Machine-learning estimates, not calculations

| Formula | Symmetry | System | Theory | Result |
|---|---|---|---|---|
| monoclinic HfO2 | P21/c | I on O's site next to interstitial vanadium (V, which isn't a vacancy) | ML-HSE06 | E_bind for (I_O-vanadium_i)^{6+} formed from I_O^{3+} + vanadium_i^{3+} (energy released on pairing) -1.39 eV |
| 3C-SiC | - | Ta on the Si site paired with a Si vacancy with charge 0 | ML-predicted HSE06 | energy barrier for diffusion (excluding formation) 5.25 eV |